Estimates, from a fitted model

compound | ML-estimated thermal conductivity [W/(m K)]
Ba0.69Sr0.31F2: 3.11
Ge0.8Pt0.2O2: 11.2
Ho3VO7: 1.38
Ge3Ir: 9.0
Zr0.96Si0.04Se2: 5.1
KSmS2O8: 1.93
K2CuSb: 1.50
Gd3Bi2O3F9: 1.25
Ca3Sn2S7: 1.69
Cd2HgSe3: 1.37
Co0.56CuSn1.44S4: 1.00
VFeBi: 8.1
Sc0.95Al0.05BO3: 18.2
La3Ga5O12: 4.62
Li12Tb4Se13: 1.69
NaAgSe: 0.78
AgSe (I4/mcm): 1.26
Mg0.9Ba0.1O: 6.4
Rb5PbCl9: 0.51
Li5InS4: 3.75
Cu0.92Ti0.08AgS: 0.410
F5KPd2: 2.56
LaCuS0.08Se0.92O: 2.18
BiSc2Se4 (P4/nnc): 1.08